Rough figures, taken from calculations and perturbed at random

formula; symmetry; system; functional; remark; result
ZnTe (zinc telluride); No. 216; As_i migration, zinc-blende, charge state +1; approximate hybrid DFT (HSE06); -; E_m (3D) 0.63 eV
beta-silicon nitride; -; O–P defect pair (O_i–P_Si); approximate hybrid DFT (HSE06); the host may rearrange around O_i(-2); pair binding energy for (P_Si-O_i)^{-} from P_Si^{+} + O_i^{2-} (energy cost of separating the pair) 2.2 eV
SiO2 (silica); No. 154; As_i migration, α-quartz, charge state +1, unpaired electrons: 2; approximate DFT (r2SCAN); The lowest form's or the saddle's largest moves, in the smaller cell and then in HSE06, add up to over 0.8 Å, so HSE06's value is less sure; migration energy barrier along the [0 0 1] direction 0 eV
4H-silicon carbide; -; vacancy–vacancy defect pair (VSi–VC); approximate hybrid DFT (HSE06); -; (-/2-) thermodynamic transition level above the valence band edge 2.43 eV
zinc-blende GaSb; F-43m; Ga on Sb's site next to a vacancy of Sb; approximate hybrid DFT (HSE06); "Ga_Sb–v_Sb can rearrange into a lower defect; v_Sb can rearrange into a lower defect"; pair binding energy for (Ga_Sb-V_Sb)^{-} from Ga_Sb^{2-} + V_Sb^{+} (energy cost of separating the pair) 0.82 eV
wurtzite GaN; P63mc; Fe on Ga's site next to Si on Ga's site; approximate hybrid DFT (HSE06); -; (+/0) thermodynamic transition level above the valence band edge 1.83 eV
alpha-alumina; -; N–C defect pair (NO–CO); approximate hybrid DFT (HSE06); -; (2-/3-) thermodynamic transition level below the conduction band edge 3.58 eV
monoclinic zirconia; No. 14; Cl–Al defect pair (ClO–AlZr); approximate hybrid DFT (HSE06); -; pair binding energy for E_F at the CBM (energy cost of separating the pair) 1.42 eV
wurtzite zinc oxide; No. 186; F–Cl defect pair (FO–ClO); approximate hybrid DFT (HSE06); -; pair binding energy for neutral defects (energy cost of separating the pair) -0.31 eV
h-boron nitride; No. 194; C–Be defect pair (CN–BeB); approximate hybrid DFT (HSE06); -; pair binding energy for (Be_B-C_N)^{0} from Be_B^{0} + C_N^{0} (energy cost of separating the pair) 0.51 eV
CaF2; Fm-3m; Sb migration by the interstitial mechanism, fluorite-type, charge -1; approximate hybrid DFT (HSE06); The lowest form's or the saddle's largest moves, in the smaller cell and then in HSE06, add up to over 0.8 Å, so HSE06's value is less sure; E_m (3D) 0.11 eV
TiO2 (titanium dioxide); No. 141; migration of the Y_Ti–V_Ti pair, anatase, charge state -5; approximate DFT (r2SCAN); The guest and the vacancy have formal charges of one sign, so they may repel, and be kept together only by the definition; migration energy barrier along the [0 1 0] direction 2.09 eV
cubic yttrium oxide; -; N–N defect pair (NO–NO); approximate hybrid DFT (HSE06); -; (+/2-) thermodynamic transition level above the valence band edge 3.6 eV
HfO2; Pca21; La on Hf's site next to Zr on Hf's site; approximate hybrid DFT (HSE06); -; pair binding energy for (La_Hf-Zr_Hf)^{-} from La_Hf^{-} + Zr_Hf^{0} (energy cost of separating the pair) 0.25 eV
hafnon (hafnium silicate); -; Ti–F defect pair (TiHf–FO); approximate hybrid DFT (HSE06); -; (-/3-) thermodynamic transition level above the valence band edge 6.89 eV
beta-gallium oxide; No. 12; Ti–N defect pair (TiGa–NO); approximate hybrid DFT (HSE06); -; (+/0) thermodynamic transition level above the valence band edge 1.79 eV
Si; Fd-3m; Sb migration by the vacancy mechanism, diamond-cubic, on Si's site, paired with a vacancy of Si, charge +1; approximate DFT (r2SCAN); -; E_m (3D) 1.68 eV
zinc-blende indium phosphide; No. 216; O–C defect pair (OP–CP); approximate hybrid DFT (HSE06); -; pair binding energy for neutral defects (energy cost of separating the pair) 1.99 eV
MgO; Fm-3m; Sc on Mg's site next to a vacancy of Mg; approximate hybrid DFT (HSE06); -; (+/0) thermodynamic transition level above the valence band edge 0.43 eV
HfZrO4; Pc; La on Zr's site next to Mg on Hf's site, an ordered alloy; approximate hybrid DFT (HSE06); the host may rearrange around La_Zr–Mg_Hf(-1); (-/3-) thermodynamic transition level above the valence band edge 1.76 eV
tetragonal germanium dioxide; -; vacancy–As defect pair (VO–AsGe); approximate hybrid DFT (HSE06); -; (3+/+) thermodynamic transition level above the valence band edge 1.41 eV
bixbyite indium oxide; -; vacancy–Mo defect pair (VIn–MoIn); approximate hybrid DFT (HSE06); the host may rearrange around Mo_In–v_In(+3); (3+/0) thermodynamic transition level above the valence band edge 1.46 eV
GaP (gallium phosphide); No. 216; migration of the Ca_Ga–V_Ga pair, zinc-blende, charge state -4; approximate DFT (r2SCAN); "The guest and the vacancy have formal charges of one sign, so they may repel, and be kept together only by the definition; The r2SCAN search in 216 sites also met a path whose top is at only about 1.9 eV"; E_m (3D) 2.18 eV
ZnS (zinc sulfide); No. 216; Al_i migration, zinc-blende, charge state +3; approximate DFT (r2SCAN); In r2SCAN a form with the displaced host atom further from the guest, or the host further rearranged, lies up to 0.3 eV below the lowest compact form; E_m (3D) 2.22 eV
InGaZnO4 (IGZO); No. 10; H–N defect pair (H_i–N_O), ordered alloy phase; approximate hybrid DFT (HSE06); "N_O–H_i(+5) may not be converged; N_O(+4) may not be converged"; pair binding energy for (N_O-H_i)^{5+} from N_O^{4+} + H_i^{+} (energy cost of separating the pair) -1.82 eV
tetragonal SrTiO3; I4/mcm; Al on Ti's site next to Mg on Ti's site; approximate hybrid DFT (HSE06); "sensitive to the host's soft mode; the perfect host can distort, which the reference lacks"; pair binding energy for E_F at the CBM (energy cost of separating the pair) -0.39 eV
AlAs (aluminum arsenide); No. 216; C_i migration, zinc-blende, charge state 0, unpaired electrons: 2; approximate hybrid DFT (HSE06); "The search reached its limit of time before it had tried every likely hop, so a lower path is likelier than usual; If the spin changes on the way, to 0 unpaired electrons, the barrier in r2SCAN could be as low as 0.93 eV; If the spin changes on the way, to 0 unpaired electrons, the barrier in HSE06 could be as low as 0.80 eV"; E_m (3D) 1.99 eV
zinc-blende CdTe; F-43m; Cl on Te's site next to Ga on Cd's site; approximate hybrid DFT (HSE06); -; pair binding energy for (Cl_Te-Ga_Cd)^{2+} from Cl_Te^{+} + Ga_Cd^{+} (energy cost of separating the pair) -0.39 eV
YF3 (yttrium fluoride); No. 62; He_i migration, orthorhombic, charge state 0; approximate DFT (r2SCAN); -; migration energy barrier along the [0 1 0] direction 0.88 eV
Ir (iridium); No. 225; H_i migration, fcc; approximate DFT (r2SCAN); -; E_m (3D) 0.45 eV
Ge (germanium); No. 227; Fe_i migration, diamond-cubic, charge state 0, unpaired electrons: 2; approximate DFT (r2SCAN); "The search reached its limit of time before it had tried every likely hop, so a lower path is likelier than usual; By the program's test, r2SCAN's top is a crossing of two electronic states, and not a smooth saddle"; E_m (3D) 0.22 eV